Estimates, from a fitted model

Rb0.6K0.4Br / ML-estimated fundamental gap / 6.7 eV
Cs6Ho21Te10.2Se23.8Cl [C2/m] / ML-estimated fundamental gap / 2.5 eV